{"compound": "rhombohedral LiBeTiF7", "space_group": "R3", "method": "ML-r²SCAN", "remark": "without LO-TO splitting", "highest zone-center phonon [cm⁻¹]": 926}
{"compound": "monoclinic BaIn2O4", "space_group": "P21/c", "system": "sodium substitutional on barium (Na_Ba)", "method": "ML-r²SCAN with HSE06 band edges", "remark": "further charges may be stable", "transition level above valence band (0/-1) [eV]": 0.74}
{"compound": "tetragonal CdInGaS4", "space_group": "I-4", "method": "ML-r²SCANh", "electronic permittivity": 5.13}
{"compound": "monoclinic Re2SiP2Te", "space_group": "P21", "method": "ML-HSEsol", "estimated band gap [eV]": 0.94}
{"compound": "cubic gold", "space_group": "Fm-3m", "system": "dilute La dopant", "method": "ML-r²SCAN", "heat of solution from its element [eV]": -2.16}
{"compound": "tetragonal AgCuAl2Te4", "space_group": "I-42m", "system": "vanadium substitutional on copper", "method": "ML-HSE", "remark": "further charges may be stable", "transition level above valence band (+1/0) [eV]": 1.20}
{"compound": "rhombohedral LiZr2(AsO4)3", "space_group": "R-3c", "method": "ML-r²SCAN+rVV10", "bulk modulus [GPa]": 82}
{"compound": "monoclinic Al3NbO6", "space_group": "C2/m", "system": "nitrogen substitutional on oxygen (N_O)", "method": "ML-r²SCAN with HSE06 band edges", "remark": "further charges may be stable", "transition level above valence band (0/-1) [eV]": 0.90}
{"compound": "glassy Ge47P17Te36 (at.%)", "method": "ML-r²SCAN+rVV10", "remark": "a learned potential made the glass", "formation energy [eV/atom]": 0.11}
{"compound": "BaZrO3/SrHf0.25Sn0.75O3 on SmScO3(001)", "method": "an ML model of a dielectric-dependent hybrid + SOC", "remark": "this method failed a lab check", "electron barrier from the first layer into the second [eV]": -0.02}
{"compound": "orthorhombic CsNaS3", "space_group": "Cmc21", "method": "ML-HSE", "estimated band gap [eV]": 2.52}
{"compound": "amorphous Sn61Se39", "method": "ML-r²SCAN+rVV10", "remark": "a learned potential made the glass", "formation energy [eV/atom]": -0.16}